{"compound": "RbGeON", "space_group": "Pca2₁", "method": "ML-r2SCAN meta-GGA", "shear modulus [GPa]": 39}
{"compound": "ThSc₂In₃Ga₂", "space_group": "P-6m2", "system": "(0001) surface", "method": "ML-r2SCAN meta-GGA", "E_vac − EF [eV]": 3.4}